# Approximate values from a learned model for materials that may not exist (not simulated directly)

compound & symmetry & theory & volume scaling exponent of the magnetic moment \\
\hline
Ni2Ti3Mo(PO4)6 & P1 & ML-r2SCAN+U & 0.1 \\